This document contains no calculations or measurements, only machine-learned estimates of what each named method would give. Some random noise has been added.

The ML-predicted HSE06 hybrid DFT data give the binding energy (positive if they attract) (between neutral defects) for the W-Cu pair (W_i–Cu_Ge) in diamond-cubic germanium (Fd-3m) as 2.3 eV.
If ML-predicted HSE06 hybrid DFT is used for an interstitial manganese atom adjacent to a substitutional calcium atom ($\mathrm{Mn_{i}}$–$\mathrm{Ca_{Si}}$) in Si, the resulting binding energy (positive if they attract) (between neutral defects) is 2.2 eV.
The entry for the Pt_Ge–Si_Ge complex in germanium records the ML-predicted HSE06 hybrid DFT pairing energy (neutral defects, positive if bound) as 0.2 eV.
The entry for the complex formed when one vanadium atom in an interstitial position joins a vacancy whose nearest neighbours include three S in diamond cubic Si (Fd-3m) records the ML-predicted HSE06 hybrid DFT interstitial binding energy (relative to the existing neutral cluster and a distant neutral interstitial, positive if bound) as about 1.5 eV.
In this work, the binding energy of the added interstitial for the complex formed when the copper interstitial joins the Se4V cluster in Ge (remark: all defects neutral) at the ML-predicted HSE06 hybrid DFT level is 1.98 eV.
The ML-predicted HSE06 hybrid DFT E_b (energy released on pairing) for neutral defects for a Re atom occupying a Ge lattice site paired with a C atom occupying a Si lattice site (Re_Ge–C_Si) in zinc blende SiGe (atomically ordered alloy) is 1.03 eV.
Q: What is the ML-predicted HSE06 hybrid DFT binding energy Eb (energy released on pairing) for neutral defects for Ta on Ge's site next to interstitial Ta in diamond-cubic Ge (Fd-3m)? A: 1.6 eV.
For a system consisting of the La_Si–F_i center in diamond cubic Si (#227), the ML-predicted HSE06 hybrid DFT E_bind (neutral defects, positive means attraction) is about 2.4 eV.
The ML-predicted HSE06 hybrid DFT result for the overall binding energy of the vacancy-centred SnP3V cluster in germanium (Ge) (remark: all defects neutral) is 4.91 eV.
For a single hydrogen interstitial attached to the vacancy-centred Zn4V cluster in α-Ge (remark: all defects neutral), the ML-predicted HSE06 hybrid DFT binding energy of the added interstitial is 2.0 eV.
The value we adopt for the ML-predicted HSE06 hybrid DFT binding energy E$_b$ (energy released on pairing) for neutral defects of the platinum–titanium complex ($\mathrm{Pt_{Si}}$–$\mathrm{Ti_{i}}$) in diamond cubic Si (Fd$\bar{3}$m, cubic) is 1.8 eV.
The ML-predicted HSE06 hybrid DFT prediction for the association energy for neutral pair from neutral constituents (> 0 is attractive) of a pair made of a Na interstitial and a Mn interstitial in diamond cubic silicon is 0.9 eV.
Here the stepwise interstitial binding energy for an extra ruthenium atom between lattice sites bound to the dopant-decorated vacancy Se2V in diamond-cubic Ge (Fd3̄m) (remark: all defects neutral) is given by ML-predicted HSE06 hybrid DFT as 2.3 eV.
